{"formula": "film of ZrS (001) [P4/nmm] on HfO2 (10-1) [P2_1/c]", "xc": "ML-r2SCAN+rVV10", "remark": "this method failed a lab check", "ideal work of separation [J/m²]": 1.01}
{"formula": "ordered ZnTe0.25S0.75", "sg": "P-43m, cubic", "case": "substitutional Ge impurity at the Zn site", "xc": "ML-HSE", "remark": "further charges may be stable", "(+1/0) level relative to the valence band maximum [eV]": 1.18}
{"formula": "GdSi on a 4H-SiC (0001) substrate", "xc": "ML-r²SCAN", "energy per unit interface area [J/m²]": 1.94}
{"formula": "Sr3InP3", "sg": "Pnma", "xc": "ML-r²SCAN", "remark": "without LO-TO splitting", "highest Γ-point phonon frequency [cm^-1]": 300}
{"formula": "BeCl2", "sg": "Ibam", "case": "Se on Cl's site", "xc": "ML-r2SCAN+rVV10 with HSE06 band edges", "remark": "further charges may be stable", "acceptor ionization energy (0/-1) [eV]": 3.82}
{"formula": "Ti10GeSb6", "sg": "P-31m", "case": "(2-1-12) surface", "xc": "ML-GGA-PBEsol", "work function [eV]": 4.12}
{"formula": "K2Tl2Ga4Te3S3", "sg": "P2/m, monoclinic", "xc": "ML-r2SCAN+rVV10", "predicted band-gap energy [eV]": 1.14}
{"formula": "Ca4Au2Ge (110)", "sg": "I-43d, cubic", "xc": "ML-r²SCAN", "work function [eV]": 2.89}
{"formula": "PtTe2 (0001) [P-3m1]/LiCoO2 (0001) [R-3m]", "xc": "ML-r2SCAN+rVV10 with HSE06 band edges", "remark": "this method failed a lab check", "ΦBn [eV]": 2.44}
{"formula": "CsSrCl3", "sg": "Pm-3m, cubic", "xc": "ML-r2SCAN+rVV10", "effective mass of electrons [m_e]": 0.39}
{"formula": "film of Cu (100) [Fm-3m] on FeAs2 (101) [Pnnm], fit 2", "xc": "ML-r2SCAN+rVV10", "remark": "this method failed a lab check", "ideal work of separation [J/m²]": 2.67}
{"formula": "La5Ru2Sb", "sg": "I4/mcm, tetragonal", "xc": "ML-r²SCAN", "average linear thermal expansion coefficient at 300 K [ppm/K]": 14.1}